| crystal | symmetry | functional | remark | result |
|---|---|---|---|---|
| monolayer HfS2 on ZrSiSe | - | ML-r²SCAN+rVV10 with HSE06 band edges | this method failed a lab check | electron injection barrier 0.3 eV |
| YTh<sub>3</sub>Zr<sub>6</sub>Cu<sub>2</sub>Si<sub>4</sub> | No. 160 | ML-r²SCAN | - | predicted energy gap 0.0 eV |
| Zr4GeSb | P4/mcc | ML-GGA-PBEsol | - | predicted energy gap 0.0 eV |
| CaCu<sub>2</sub>O<sub>4</sub> | No. 88 | ML-r²SCAN | without LO-TO splitting | top zone-centre optical mode 672 cm⁻¹ |